ML-r²SCAN+rVV10 with HSE06 band edges predicts that ZrS₂ monolayer/Td-MoTe₂ (remark: this method failed a lab check) has a Schottky barrier height for electrons of 0.27 eV.